ML-HSE06 gives Mo<sub>7</sub>Cr<sub>8</sub>BiF<sub>48</sub> in R-3 an estimated energy band gap of 2.63 eV.
ML-HSEsol gives BiLiK<sub>2</sub>Cl<sub>6</sub> in Fm-3m an estimated energy band gap of 4.44 eV.